Estimated by a model fitted to DFT

{"formula": "PtSi(111) with a Pd(001) overlayer", "xc": "surrogate r2SCAN+rVV10", "remark": "this method has passed no lab check, and failed one on pairs that react", "W_sep [J/m²]": 3.68}
{"formula": "P6_3/mcm Zr5Ge3(10-10)/Fm-3m CoSi2(111)", "xc": "surrogate r2SCAN+rVV10", "W_sep [J/m²]": 3.69}
{"formula": "Pnma Ru2Si(100)/Imm2 Cu2GeTe3(101)", "xc": "surrogate r2SCAN+rVV10", "W_sep [J/m²]": 3.03}
{"formula": "P42/mnm IrO2(101) on I4/mmm CaO2(001)", "xc": "surrogate r2SCAN+rVV10", "remark": "this method failed a lab check: work of separation", "W_sep [J/m²]": 0.94}
{"formula": "I4_1/amd YSi2(001)/I4_1/a SrMoO4(001)", "xc": "surrogate r2SCAN+rVV10", "remark": "this method failed a lab check: work of separation", "W_sep [J/m²]": 0.53}
{"formula": "P6/mmm TiB2(0001)/C2/m MnPS3(001)", "xc": "surrogate r2SCAN+rVV10", "remark": "this method failed a lab check: work of separation", "W_sep [J/m²]": 3.37}
{"formula": "R-3m NaYS2(0001) on P4/nmm LaCuOS(001)", "xc": "surrogate r2SCAN+rVV10", "W_sep [J/m²]": 1.11}
{"formula": "Al-terminated Ta2AlC(0001) with a Ni(001) overlayer", "xc": "surrogate r2SCAN+rVV10", "remark": "this method has passed no lab check, and failed one on pairs that react", "W_sep [J/m²]": 4.63}
{"formula": "P4_2/mnm FeGa3(101)/I4/mmm Pr2O2Te(103)", "xc": "surrogate r2SCAN+rVV10", "W_sep [J/m²]": 1.22}
{"formula": "Si-terminated Ti3SiC2(0001) with a Cd(0001) overlayer", "xc": "surrogate r2SCAN+rVV10", "remark": "this method has passed no lab check, and failed one on pairs that react", "W_sep [J/m²]": 1.45}
{"formula": "P6_3/mmc Ti2AlC(0001)/R-3m CuInO2(01-12)", "xc": "surrogate r2SCAN+rVV10", "remark": "this method failed a lab check: work of separation", "W_sep [J/m²]": 3.87}
{"formula": "Fm-3m Cu(111)/Pm-3m TmIn3(111)", "xc": "surrogate r2SCAN+rVV10", "W_sep [J/m²]": 2.45}
{"formula": "I4/mmm NbGa3(112)/I4/mmm Pt2Si(112)", "xc": "surrogate r2SCAN+rVV10", "W_sep [J/m²]": 3.04}
{"formula": "P63/mmc Nb2GaC(0001) on Fd-3m Ag2MoO4(111)", "xc": "surrogate r2SCAN+rVV10", "remark": "this method failed a lab check: work of separation", "W_sep [J/m²]": 2.31}
{"formula": "Fm-3m TbTe(100)/Pm-3m SrZrO3(100)", "xc": "surrogate r2SCAN+rVV10", "remark": "this method failed a lab check: work of separation", "W_sep [J/m²]": 1.2}
{"formula": "Fm-3m Ni(110)/Pnma IrGe(001)", "xc": "surrogate r2SCAN+rVV10", "W_sep [J/m²]": 3.59}
{"formula": "Pm-3m Ni3Si(111)/Pm-3m TiRu(111)", "xc": "surrogate r2SCAN+rVV10", "W_sep [J/m²]": 4.27}
{"formula": "P213 PtAl(100) on Im-3m V(100)", "xc": "surrogate r2SCAN+rVV10", "W_sep [J/m²]": 3.79}
{"formula": "P6_3/mmc Ru(10-11)/Cmcm ZrSi2(021)", "xc": "surrogate r2SCAN+rVV10", "W_sep [J/m²]": 4.91}
{"formula": "P-6m2 TaN(11-20)/R3c BiFeO3(11-20)", "xc": "surrogate r2SCAN+rVV10", "remark": "this method failed a lab check: work of separation", "W_sep [J/m²]": 3.12}
{"formula": "Im-3m Nb(110)/Cmc2_1 Bi2SiO5(100)", "xc": "surrogate r2SCAN+rVV10", "remark": "this method failed a lab check: work of separation", "W_sep [J/m²]": 3.84}
{"formula": "Pm-3m NbRh3(110)/R-3m AgInO2(01-12)", "xc": "surrogate r2SCAN+rVV10", "remark": "this method failed a lab check: work of separation", "W_sep [J/m²]": 2.49}
{"formula": "Fd-3m LaPt2(111)/Pm-3m NbIr3(110)", "xc": "surrogate r2SCAN+rVV10", "W_sep [J/m²]": 4.23}
{"formula": "Pnma NiGe(101)/R-3m TlErS2(0001)", "xc": "surrogate r2SCAN+rVV10", "remark": "this method failed a lab check: work of separation", "W_sep [J/m²]": 0.58}
{"formula": "P63/mmc Co(0001) on I4/mmm SrGa4(103)", "xc": "surrogate r2SCAN+rVV10", "W_sep [J/m²]": 2.75}
{"formula": "I4/mcm Nb5Si3(110) on I4/mcm Ta5Si3(110)", "xc": "surrogate r2SCAN+rVV10", "W_sep [J/m²]": 6.02}
{"formula": "Pm-3m HfRu(110)/Cmc2_1 Ag2GeS3(110)", "xc": "surrogate r2SCAN+rVV10", "remark": "this method failed a lab check: work of separation", "W_sep [J/m²]": 2.78}
{"formula": "B-terminated ScB2(0001) with a Hf(0001) overlayer", "xc": "surrogate r2SCAN+rVV10", "remark": "this method has passed no lab check, and failed one on pairs that react", "W_sep [J/m²]": 7.79}
{"formula": "Ir(111) on PbO(001) (litharge structure)", "xc": "surrogate r2SCAN+rVV10", "remark": "this method failed a lab check: a work of adhesion's change between two substrates", "W_sep [J/m²]": 1.17}
{"formula": "P42/mnm TaO2(100) on Pm-3m YPt3(111)", "xc": "surrogate r2SCAN+rVV10", "W_sep [J/m²]": 2.27}
{"formula": "I4_1/amd Sn(110)/F-43m YNiSb(110)", "xc": "surrogate r2SCAN+rVV10", "remark": "this method failed a lab check: work of separation", "W_sep [J/m²]": 1.59}
{"formula": "P-6m2 WN(10-10) on Im-3m Ta(110)", "xc": "surrogate r2SCAN+rVV10", "W_sep [J/m²]": 4.43}